Estimates from a network trained on simulations for possibly hypothetical materials (not simulated directly).

Within ML-r²SCAN, Y2PtSe2O2 (No. 13) is found to have a pressure coefficient of the band gap dE_g/dP of -4 meV/GPa.
Within ML-r2SCAN+rVV10, melt-quenched amorphous aluminum silicon hafnium oxynitride (Al0.5Si0.4Hf0.1O0.7N0.7) (remark: a learned potential made the glass) is found to have a mean bond length ⟨d⟩ of 1.838 Å.
Sn2K3CPO3Cl2 (No. 2) was studied in ML-r2SCAN+rVV10, where its max. phonon frequency equals 1605 1/cm.
ZnFe2TiO6 (No. 148) was studied in ML-r2SCAN+U, where its predicted minimum direct band gap equals 2.61 eV.
ScMgTi2C (P4/mmm) was studied in ML-r²SCAN, where its reflectivity at 550 nm equals 48.2 %.
Within ML-r²SCAN, GdCu2O2 (No. 141) is found to have a Young's modulus of 82 GPa.
Within ML-r2SCAN+rVV10, Ba2PuHfN4 (No. 99) is found to have a V/N of 18.6 A^3/atom.
Within ML-HSE06, of the electrons alone, at long wavelengths, BeAl2SiN4 (Pna21) is found to have a birefringence of 0.026.